Estimates for ideal, clean interfaces

We ran ML-r2SCAN+rVV10 on Cr(111)/Ru7B3(0001) and found that its ideal work of separation is 5.33 J/m^2.